Surrogate-model predictions

At the ML-r2SCAN+rVV10 level, Nb$_2$GaC(0001) on cubic ZnS(100) (remark: this method failed a lab check: work of separation) shows a work of separation (WoS) of 2.8 J/m^2.